Estimated by a model fitted to DFT

crystal; method; work of separation [J/m²]
P-6m2 NbN(10-11) on Fd-3m SrPd2(110); ML-r2SCAN+rVV10; 2.89